Machine-learning estimates, not calculations

Q: What does estimated HSE06 give for sulfur at a nitrogen site next to a Ta_Ga substitution in wurtzite GaN (remark: shallow levels aren't counted)?
A: The +2/+1 transition level relative to the CBM (downward) is 1.08 eV.